## Mg16Zr8SiGe7O48 [C2/c]
ML-r²SCAN results
static dielectric constant: 13.7

## Al7GaIn4O24Sc4 [I41/a, no. 88]
ML-HSE results
static dielectric constant: 17.7

## LaOCl [P4/nmm]
ML-r²SCAN results
static dielectric constant: 15.1

## In2Te5 [I4/m]
ML-r2SCAN and r2SCAN+rVV10 results
static dielectric constant: 24.0

## DyNaO2 [P21/c, no. 14]
ML-r²SCAN results
static dielectric constant: 12.3

## calcium titanium sulfide (CaTiS3) [Pnma, no. 62]
ML-r²SCAN results
static dielectric constant: 139

## Gd5Lu3O12 [R-3, no. 148]
ML-r²SCAN results
static dielectric constant: 13.6

## AlBLi2Se4 [I-4, no. 82]
ML-r²SCAN results
static dielectric constant: 7.5

## CdMn3O12Y4 [P-1, no. 2]
ML-r2SCAN+U and HSE06 results
static dielectric constant: 19.0

## Y2ZrSiO7 [P-1]
ML-PBEsol+U results
static dielectric constant: 17.1

## Ba2TmRuO6 [P21/c]
ML-r2SCAN and HSE06 results
static dielectric constant: 25.3

## NaAgSc2O4 [P2/m]
ML-r²SCAN results
static dielectric constant: 13.8

## AgAsS3Zn [Cc, no. 9]
ML-r2SCAN and r2SCAN+rVV10 results
static dielectric constant: 11.2

## disodium dimolybdate (Na2Mo2O7) [P21/c, no. 14]
ML-r2SCANh results
static dielectric constant: 9.5

## Ge10Zn4TiTe16 [Imm2]
ML-r2SCAN+rVV10 results
static dielectric constant: 75

## AlCl3In2 [I-4m2, no. 119]
ML-r2SCAN and r2SCAN+rVV10 results
static dielectric constant: 22.4